monolayer PbI2 on Cr(110) | ML-r²SCAN+rVV10 with HSE06 band edges (remark: this method failed a lab check) | electron barrier: 1.0 eV
NiSi2 (110) contact to 1L GaSe | ML-r²SCAN+rVV10 with HSE06 band edges (remark: this method failed a lab check) | electron barrier: 1.3 eV
ZrN (100) contact to 1L Sb2Te3 | ML-r²SCAN+rVV10 with HSE06 band edges (remark: this method failed a lab check) | electron barrier: -0.4 eV
In (001) contact to 1L MoSe2 | ML-r²SCAN+rVV10 with HSE06 band edges (remark: this method failed a lab check) | electron barrier: 0.5 eV